Estimates for ideal, clean interfaces

With ML-predicted r2SCAN+rVV10, we obtain for ScRh3 (111) grown on Ta2C (0001) a work of separation W_sep of 5.34 J/m².